Surrogate-model predictions

According to ML-predicted r2SCAN+rVV10, the MoP(0001)/YB6(110) interface has a work of separation (WoS) of 4.45 J m⁻².
At the ML-predicted r2SCAN+rVV10 level, the RuAl2(101)/LaBO3(100) interface shows a work of separation (WoS) of 1.71 J m⁻².
According to ML-predicted r2SCAN+rVV10, the SiB3(100)/HfPdSn(100) interface has a work of separation (WoS) of 3.28 J m⁻².
According to ML-predicted r2SCAN+rVV10, Pm-3m PdCu3(110) on P63/mcm Ti5Si3(10-10) has a work of separation (WoS) of 4.16 J m⁻².
At the ML-predicted r2SCAN+rVV10 level, the ScRh3(100)/ZnGa2Te4(100) interface (remark: this method failed a lab check: work of separation) shows a work of separation (WoS) of 2.58 J m⁻².
According to ML-predicted r2SCAN+rVV10, the MgCu2(100)/cubic CsPbBr3(110) interface (remark: this method failed a lab check: work of separation) has a work of separation (WoS) of 0.73 J m⁻².
According to ML-predicted r2SCAN+rVV10, the Cr2AlC(10-10)/Ta3B2(110) interface has a work of separation (WoS) of 3.47 J m⁻².
At the ML-predicted r2SCAN+rVV10 level, P63/mmc Lu(10-10) on Cmcm YGe3(021) shows a work of separation (WoS) of 2.74 J m⁻².
According to ML-predicted r2SCAN+rVV10, Cmcm BaPd(010) on P6/mmm NbB2(10-11) has a work of separation (WoS) of 1.44 J m⁻².
At the ML-predicted r2SCAN+rVV10 level, the FePt(001)/AlNbO4(001) interface (remark: this method failed a lab check: work of separation) shows a work of separation (WoS) of 1.96 J m⁻².
At the ML-predicted r2SCAN+rVV10 level, R-3 Y6WO12(10-11) on Pnma Sr2Ge(010) shows a work of separation (WoS) of 1.89 J m⁻².
According to ML-predicted r2SCAN+rVV10, the Ca3SiO(110)/BaPdS2(010) interface has a work of separation (WoS) of 1.51 J m⁻².
At the ML-predicted r2SCAN+rVV10 level, the SrTl(111)/Ge2ON2(100) interface (remark: this method failed a lab check: work of separation) shows a work of separation (WoS) of 3.02 J m⁻².
According to ML-predicted r2SCAN+rVV10, RuAl(110) on Mo2B(101) (CuAl2 structure) (remark: this method has passed no lab check, and failed one on pairs that react) has an interfacial cleavage energy of 4.62 J m⁻².
According to ML-predicted r2SCAN+rVV10, the CoSn2(100)/Ru(10-10) interface has a work of separation (WoS) of 3 J m⁻².
At the ML-predicted r2SCAN+rVV10 level, the GaP(110)/Cu3VSe4(110) interface shows a work of separation (WoS) of 0.9 J m⁻².
At the ML-predicted r2SCAN+rVV10 level, Fm-3m Cu(110) on P21/m Zn3Mo2O9(001) (remark: this method failed a lab check: work of separation) shows a work of separation (WoS) of 1.2 J m⁻².
At the ML-predicted r2SCAN+rVV10 level, the K2Se3(100)/CdSnAs2(110) interface shows a work of separation (WoS) of 0.65 J m⁻².
At the ML-predicted r2SCAN+rVV10 level, Pm-3m LuMg(111) on P63/mmc AuSn(10-11) shows a work of separation (WoS) of 3.24 J m⁻².
At the ML-predicted r2SCAN+rVV10 level, the LaCu2(10-10)/Li2O(111) interface (remark: this method failed a lab check: work of separation) shows a work of separation (WoS) of 0.75 J m⁻².
According to ML-predicted r2SCAN+rVV10, the Pt3Si(10-1)/Co3O4(110) interface (remark: this method failed a lab check: work of separation) has a work of separation (WoS) of 2.24 J m⁻².
According to ML-predicted r2SCAN+rVV10, the TbTe(100)/RuO2(110) interface has a work of separation (WoS) of 2.9 J m⁻².
According to ML-predicted r2SCAN+rVV10, the Y2C(10-14)/NaCl(100) interface (remark: this method failed a lab check: work of separation) has a work of separation (WoS) of 0.29 J m⁻².
According to ML-predicted r2SCAN+rVV10, Pm-3m MgPd(110) on I41/amd HfSiO4(101) (remark: this method failed a lab check: work of separation) has a work of separation (WoS) of 1.73 J m⁻².